monoclinic Sr2GaVO6 (space group Pm) (at 300 K) was studied in ML-r2SCAN+U, where its percent of lattice heat conduction due to interband phonon tunneling equals 23.5. Within ML-r2SCAN+rVV10, orthorhombic K2S (space group Pnma) (at 300 K) is found to have a percent of lattice heat conduction due to interband phonon tunneling of 20.0. CaYO(BO3) (space group Pbcn) (at 300 K) was studied in ML-r2SCAN, where its percent of lattice heat conduction due to interband phonon tunneling equals 11.9. Within ML-r2SCAN+U, monoclinic MgCuAs4O12 (space group C2/c) (at 300 K) is found to have a percent of lattice heat conduction due to interband phonon tunneling of 16.3. Within ML-r2SCAN, triclinic Y2CuSe3S (space group P1) (at 300 K) is found to have a percent of lattice heat conduction due to interband phonon tunneling of 17.7. orthorhombic Zn2LaTaN4 (space group Pmn2_1) (at 300 K) was studied in ML-r2SCAN, where its percent of lattice heat conduction due to interband phonon tunneling equals 4.1. Within ML-r2SCAN, triclinic ZnSiF6 (space group P-1) (at 300 K) is found to have a percent of lattice heat conduction due to interband phonon tunneling of 7.1. CaSi2O5 (space group C2/c) (at 300 K) was studied in ML-r2SCAN, where its percent of lattice heat conduction due to interband phonon tunneling equals 5.7. Within ML-r2SCAN, Al3SbTe3 (space group Pmm2) (at 300 K) is found to have a percent of lattice heat conduction due to interband phonon tunneling of 0.6. Within ML-r2SCAN, triclinic BaMg7Si4O12 (space group P1) (at 300 K) is found to have a percent of lattice heat conduction due to interband phonon tunneling of 12.6. Within ML-r2SCAN+U, rhombohedral MnSnO3 (space group R-3) (at 300 K) is found to have a percent of lattice heat conduction due to interband phonon tunneling of 3.4. Within ML-r2SCAN+rVV10, cubic KAlHF3 (space group Fm-3m) (at 300 K) is found to have a percent of lattice heat conduction due to interband phonon tunneling of 7.9. Within ML-r2SCAN, SrYCuS3 (space group Cmcm) (at 300 K) is found to have a percent of lattice heat conduction due to interband phonon tunneling of 7.7. Within ML-r2SCAN, triclinic Y3Sc3Ta2O14 (space group P-1) (at 300 K) is found to have a percent of lattice heat conduction due to interband phonon tunneling of 26.0. Within ML-r2SCAN, Y5TeRuO13 (space group I4/m) (at 300 K) is found to have a percent of lattice heat conduction due to interband phonon tunneling of 9.6. Within ML-r2SCAN, monoclinic Li3Nb2Cd3Ga3F28 (space group P2_1/m) (at 300 K) is found to have a percent of lattice heat conduction due to interband phonon tunneling of 44.9.